Within ML-r²SCAN+rVV10, the tetragonal TiH2(101)/tetragonal SnO2(100) interface (remark: this method failed a lab check) is found to have a work of separation of 2.6 J/m².

the cubic FeRh(100)/hexagonal Zr2InN(0001) interface was studied in ML-r²SCAN+rVV10 (remark: this method failed a lab check), where its work of separation equals 4.9 J/m².

P63/mmc InGaO3(10-12) on P42/mmc PtS(100) was studied in ML-r²SCAN+rVV10 (remark: this method failed a lab check), where its work of separation equals 1.3 J/m².

the tetragonal MnF2(110)/cubic Cu(100) interface, fit 2 was studied in ML-r²SCAN+rVV10 (remark: this method failed a lab check), where its work of separation equals 0.9 J/m².

Pbcn Mo2C(010) on R-3 SbI3(0001), fit 2 was studied in ML-r²SCAN+rVV10 (remark: this method failed a lab check), where its work of separation equals 1.4 J/m².

the cubic CoAl(100)/hexagonal WC(10-11) interface was studied in ML-r²SCAN+rVV10 (remark: this method failed a lab check), where its work of separation equals 6.2 J/m².

Within ML-r²SCAN+rVV10, the monoclinic NdPO4(001)/cubic Ta(110) interface (remark: this method failed a lab check) is found to have a work of separation of 1.7 J/m².

Within ML-r²SCAN+rVV10, the tetragonal MgGeP2(001)/monoclinic HfO2(111) interface (remark: this method failed a lab check) is found to have a work of separation of 1.1 J/m².

Im-3m Cr(100) on P4/nmm SnO(001) was studied in ML-r²SCAN+rVV10 (remark: this method failed a lab check), where its work of separation equals 1.2 J/m².

Within ML-r²SCAN+rVV10, the tetragonal In(001)/cubic RuAl(100) interface (remark: this method failed a lab check) is found to have a work of separation of 4.1 J/m².

the trigonal MgAl2C2(10-11)/tetragonal CuAlS2(101) interface was studied in ML-r²SCAN+rVV10 (remark: this method failed a lab check), where its work of separation equals 0.9 J/m².

Within ML-r²SCAN+rVV10, the cubic SnF3(100)/rhombohedral CdCN2(01-12) interface, fit 2 (remark: this method failed a lab check) is found to have a work of separation of 0.5 J/m².

Within ML-r²SCAN+rVV10, the cubic HoTl(111)/tetragonal TbPO4(110) interface (remark: this method failed a lab check) is found to have a work of separation of 1.1 J/m².

the cubic Ca(111)/cubic LiZnN(100) interface was studied in ML-r²SCAN+rVV10 (remark: this method failed a lab check), where its work of separation equals 2.0 J/m².

the cubic KF(100)/orthorhombic GeS(100) interface, fit 2 was studied in ML-r²SCAN+rVV10 (remark: this method failed a lab check), where its work of separation equals 0.3 J/m².

the tetragonal CuGaSe2(101)/cubic CdTe(111)B interface was studied in ML-r²SCAN+rVV10 (remark: this method failed a lab check), where its work of separation equals 0.6 J/m².

the orthorhombic KCuO2(110)/cubic HgF2(100) interface was studied in ML-r²SCAN+rVV10 (remark: this method failed a lab check), where its work of separation equals 0.8 J/m².

Within ML-r²SCAN+rVV10, the cubic Rh2P(110)/Mg2HoSi(110) (Fm-3m) interface (remark: this method failed a lab check) is found to have a work of separation of 3.2 J/m².

the rhombohedral Cr2O3(01-12)/cubic Xe(111) interface was studied in ML-r²SCAN+rVV10 (remark: this method failed a lab check), where its work of separation equals 0.2 J/m².

the orthorhombic Sr2Ta2O7(010)/tetragonal CuGaS2(101) interface was studied in ML-r²SCAN+rVV10 (remark: this method failed a lab check), where its work of separation equals 0.5 J/m².

the rhombohedral B6As(0001)/cubic ZnGa2O4(111) interface, fit 3 was studied in ML-r²SCAN+rVV10 (remark: this method failed a lab check), where its work of separation equals 3.2 J/m².

P63/mmc Os(0001) on P6/mmm SrPd5(0001) was studied in ML-r²SCAN+rVV10 (remark: this method failed a lab check), where its work of separation equals 4.5 J/m².

the orthorhombic Nb2C(100)/cubic Cu3TaS4(100) interface was studied in ML-r²SCAN+rVV10 (remark: this method failed a lab check), where its work of separation equals 2.2 J/m².

Within ML-r²SCAN+rVV10, the cubic TiC(100)/monoclinic GdNbO4(110) interface, fit 3 (remark: this method failed a lab check) is found to have a work of separation of 0.9 J/m².